(10-14) BaHfSb2 surface (R-3m)
functional: an ML model of the study of adsorption in HSE06 (starting from r2SCAN's structures)
sulfur adsorption energy calculated with the HSE06 hybrid functional: -0.88 eV